## Na3Ca6Sn3Bi4 (P1)
ML-r2SCAN+rVV10 results
estimated band gap: 0.04 eV

## Ga2Ni7 (103) surface (C2/m)
ML-r2SCAN meta-GGA results
surface energy: 1.97 J/m2

## trigonal AgScSe2(10-10) with a rhombohedral YOF(0001) overlayer
ML-r2SCAN+rVV10 results
remark: this method failed a lab check
work of separation: 0.59 J/m²

## Al0.75Ga0.25Sb/Al0.875Ga0.125As0.0625Sb0.9375 on In0.75Al0.25As(001)
ML-HSE06+SOC results
remark: this method failed a lab check
hole barrier from the first layer into the second: 0.11 eV

## glassy ZnO-GeO2-In2O3-SnO2 (molar ratio 41.3:35.9:8.7:14.1)
ML-r2SCAN+rVV10 results
remark: a learned potential made the glass
density: 5.57 g/cm³

## Sc3Rh on amorphous ZrO2
ML-r2SCAN meta-GGA results
remark: a learned potential made the glass; this method failed a lab check
effective work function: 3.58 eV

## monolayer Bi2Se3 on Cu(110)
ML-r2SCAN+rVV10 with HSE06 band edges results
remark: this method failed a lab check
electron barrier: -0.81 eV

## RhGe/AlGaN2(000-1) Schottky contact
ML-r2SCAN with HSE06 band edges results
remark: this method failed a lab check
electron barrier: 2.22 eV

## ZrOs2/Ge(110) Schottky contact
ML-r2SCAN meta-GGA results
interface energy: 0.53 J/m²

## Co3NiAs4 (Pm)
ML-HSE06 hybrid DFT results
estimated band gap: 0.00 eV

## glassy ZnO-Ta2O5-SiO2 (molar ratio 82.7:11.7:5.6)
ML-r2SCAN+rVV10 results
remark: a learned potential made the glass
density: 6.28 g/cm³

## interface of β-Al0.5In0.25Ga1.25O3 with β-Al0.5Ga1.5O3 grown on β-Al1.5In0.5O3(−201)
an ML model of a dielectric-dependent hybrid+SOC results
remark: this method failed a lab check
hole barrier from the first layer into the second: 0.16 eV